According to ML-DFT (r2SCAN), non-crystalline 57.5SrO·27.6SiO2·11.5Al2O3·3.4Y2O3 (remark: a learned potential made the glass) has an estimated band gap (tail states included) of 3.96 eV.